Output of a DFT surrogate for real and hypothetical materials (not simulated directly)

Calculations on potassium dodecahydro-closo-dodecaborate in P2₁3, no. 198 with ML-r2SCAN meta-GGA yield an ε_∞ of 2.46.

With ML-r2SCAN meta-GGA, we obtain for Ba3Bi2Se6 in Cmcm a formation energy per atom of -1.49 eV/atom.

With ML-r2SCAN with HSE06's shift, we obtain for melt-quenched amorphous Ga₀.₉₁Si₀.₀₆Na₀.₀₃O₁.₅ (remark: a learned potential made the glass; this method failed a lab check) an estimated optical band gap E_g from the Tauc plot of 3.47 eV.

With ML-r2SCAN+rVV10, we obtain for a MnAs(101̄0) [P6₃/mmc]/Bi₁₂GeO₂₀(110) [I23] stack (remark: this method failed a lab check) an ideal work of separation of 0.65 J/m^2.

With ML-HSE06 hybrid DFT, we obtain for Sr2Cu3O5 in Cmmm an estimated energy gap of 2.53 eV.

With ML-r2SCAN+rVV10, we obtain for Cs₃LaBr₆ (cesium lanthanum bromide) in C2/c, no. 15 an estimated energy gap of 4.48 eV.

With ML-HSE06 on a learned potential's paths, we obtain for O vacancy diffusion in Hf₃PbO₈ (hafnium lead oxide) in P2, no. 3 (ion charge: -2, path: the easiest) an activation energy for migration of 1.09 eV.

Calculations on the (101̄7) facet of MnCo₃Sb₁₂ (manganese cobalt antimonide) in R3̄, no. 148 with ML-r2SCAN meta-GGA yield an E_vac − E_F of 4.59 eV.